Estimates, from a fitted model

For each compound: ML-estimated band gap [electron volts]; ML-estimated Debye temperature [kelvin]
GaSnAsSe is 0.74 219
Cs<sub>2</sub>PdIn<sub>2</sub> is 0.85 116
Sc(AgSe)3 is 0.86 186
In<sub>2</sub>PbO<sub>5</sub> (Pnma, No. 62) is 2.25 353
TiTl<sub>2</sub>Br<sub>6</sub>O<sub>18</sub> is 3.64 215
Ba<sub>2</sub>MgB<sub>1.5</sub>Bi<sub>4.5</sub>O<sub>12</sub> is 3.00 272
MgDyV<sub>2</sub>S<sub>15</sub>Bi<sub>5</sub> is 0.83 220
NaMnP<sub>3</sub>O<sub>9</sub> is 5.87 465
In<sub>2</sub>HgTe<sub>0.15</sub>Se<sub>3.85</sub> is 1.30 168
Ti0.9Al0.1O2 is 3.27 690
SrHf<sub>0.51</sub>Ti<sub>0.49</sub>O<sub>3</sub> is 3.48 488
CsBi(SO<sub>4</sub>)<sub>2</sub> is 4.07 258
Yb<sub>1.11</sub>Tb<sub>0.89</sub>Ir<sub>2</sub>O<sub>7</sub> is 0.53 362
GaAs<sub>0.99</sub>Bi<sub>0.01</sub> is 1.29 338
V<sub>3</sub>Ga<sub>7</sub>Te<sub>14</sub>Se<sub>8</sub> is 0.88 177
Ga<sub>0.9</sub>Sb<sub>1.1</sub>Te<sub>0.15</sub> is 0.61 246
AgBiPd<sub>3</sub>Se<sub>3</sub>S<sub>2</sub> is 0.56 183
PrGd<sub>3</sub>S<sub>6</sub> is 2.15 282
Zn<sub>1.2</sub>Mg<sub>1.8</sub>As<sub>2</sub> is 1.32 311
SbNS is 1.86 239
KGd<sub>2</sub>Ag<sub>3</sub>Te<sub>5</sub> (Cmcm, No. 63) is 1.20 162
CuHg2BrSe4 is 1.20 149
Cu<sub>0.6175</sub>Li<sub>0.0325</sub>Ga<sub>0.62</sub>Sn<sub>0.385</sub>S<sub>2</sub> is 1.70 293
NbAg3Se4 is 2.05 159